Calculated results with some random noise added

Within approximate HSE06, B substituting for C paired with substitutional N on the C sublattice in 3C-SiC is found to have a pair binding energy at total charge 0 of 0.71 eV.
Within approximate HSE06, the Zr_Al-Zr_Al complex in α-Al2O3 is found to have a binding energy (positive if they attract) (Zr_Al(-1) + Zr_Al(-1) → Zr_Al–Zr_Al(-2)) of 2.34 eV.